Formula & Space group & Case & Functional & Remark & Result \\
\hline
Hf$_{2}$Ni$_{2}$CO$_{8}$ & P4$_{3}$32, cubic & Ni$_{\mathrm{Hf}}$ center, in the growth that favours it most & ML-r2SCAN with HSE06 band edges & further charges may be stable & formation energy with the Fermi level at midgap 0.68 eV \\
Ba$_{2}$Zn$_{10}$Te$_{2}$Se$_{9}$S & P1, triclinic & - & ML-DD-r2SCANH with spin-orbit coupling & - & predicted E$_{gap}$ 2.56 eV \\
RhPb2 on AlSb(110) & - & - & ML-r2SCAN with HSE06 band edges & this method failed a lab check & electron Schottky barrier 0.98 eV \\
LiPdIr & P-3m1 & - & ML-HSE06 with spin-orbit coupling & - & predicted E$_{gap}$ 0.00 eV \\
La2CoCuAu & P21/m & (11-1) surface & ML-DFT-PBEsol & - & work function φ 3.00 eV \\
BaO & P6$_{3}$/mmc, hexagonal & Rb$_{\mathrm{Ba}}$ center & ML-r2SCAN with HSE06 band edges & further charges may be stable & (0/-) thermodynamic transition level above the valence band edge 0.49 eV \\
Tl$_{3}$CaZrTe$_{4}$I & P4$_{1}$, tetragonal & temperature: 300 & ML-r2SCAN+rVV10 & - & κ$_{L}$ (avg., isotopically pure, 300 K, r2SCAN-BTE) 0.35 W/m·K \\
TlGeSe$_{3}$ (10$\bar{1}$0) surface & R$\bar{3}$c, rhombohedral & - & ML-r2SCAN+rVV10 & - & work function φ 5.00 eV \\
In$_{0.68}$Ti$_{0.32}$O$_{1.66}$ glass & - & - & ML-r2SCAN+rVV10 & a learned potential made the glass & mass per unit volume 6.03 g cm⁻³ \\
Si$_{0.28125}$Ge$_{0.71875}$/Si$_{0.90625}$Sn$_{0.09375}$ heterostructure on a (001) Si substrate & - & - & ML-HSE06 with spin–orbit coupling & this method failed a lab check & conduction band offset (Si$_{0.90625}$Sn$_{0.09375}$ relative to Si$_{0.28125}$Ge$_{0.71875}$) -0.29 eV \\
RaCe$_{2}$N$_{3}$F & Pnma, orthorhombic & - & ML-r2SCAN+rVV10 & - & rigidity modulus 43.5 GPa \\
LaGa$_{0.75}$Sc$_{0.25}$O$_{3}$/AgTaO$_{3}$ heterostructure on a (001) SrTiO$_{3}$ substrate & - & - & an ML model of a dielectric-dependent hybrid with spin–orbit coupling & this method failed a lab check & conduction band offset (AgTaO$_{3}$ relative to LaGa$_{0.75}$Sc$_{0.25}$O$_{3}$) -2.62 eV \\